Learned estimates of DFT results for possibly hypothetical materials (not calculations).

Within ML-r2SCAN and r2SCAN+rVV10, Ra(AsF6)2 (P1) is found to have an ε_ion of 3.15.
Co3Ho4(VO4)6 (P-1) was studied in ML-r2SCAN+U and HSE06, where its ε_ion equals 8.3.
Cu2ZnSiTeS3 (Cm) was studied in ML-r²SCAN, where its ε_ion equals 2.52.
Zn2Ti3O8 (C2/m) was studied in ML-r2SCAN+U and HSE06, where its ε_ion equals 49.